# Output of a DFT surrogate for known or invented materials

formula & space group & functional & G [GPa] \\
\hline
Ce$_{2}$Ta$_{6}$GeBi$_{5}$Ir & P6/mmm & ML-DFT-r2SCAN & 52 \\